Estimates, from a fitted model

# ML-estimated maximum zone-centre phonon frequency [cm-1]; ML-estimated Debye temperature [K]; ML-estimated volume per atom [Å³]
Cd3Ni2GeTe2Se5 | 272 187 24.7
Ba2Sr(LaO3)2 | 554 312 18.89
Cs4Bi2CdCl12 | 290 158 32.7
CsAlB2 (P42/mmc) | 1219 325 21.9
gadolinium disulfide | 382 306 20.7
F4LiSV | 750 330 13.82
AlAgAsI3F10 | 736 183 18.78
Cr7In6Fe3Ni2O26 | 701 509 10.99